# Estimates from a network trained on simulations for possibly hypothetical materials (not calculations)

formula  symmetry  case  functional  remark  result
PbHf0.25Ge0.75O3/SrTiO3 on LaAlO3(001)  -  -  an ML model of a dielectric-dependent hybrid + spin-orbit coupling  this method failed a lab check  conduction band offset Ec(SrTiO₃) − Ec(PbHf₀.₂₅Ge₀.₇₅O₃) -0.28 eV
BaZn2(PO4)2  P21/c  Cl on O's site  ML-HSE06  further charges may be stable  E(+/0) - E_VBM 4.16 eV
ZnMoMn₂  #123  -  ML-r²SCAN  -  predicted energy band gap 0.00 eV
Au₄W₆Zn₇Nb₃Y₂  #111  -  ML-r²SCAN  -  plasma frequency 2.82 eV
LiMgZr4Pt6  P1  -  ML-r²SCAN  -  room-temperature resistivity 56 μΩ·cm
Nb₂Co₂SrO₈  #142  -  ML-r²SCAN+U  -  compression modulus 100 GPa
CaGa2Se4  P-62m  -  ML-HSE06 with spin-orbit coupling where it matters, averaged at 300 K, over all directions  -  average hole effective mass (HSE06) 0.86 m₀
Ge₂NbO₆  #7  -  ML-HSE06  -  static dielectric constant κ 17.6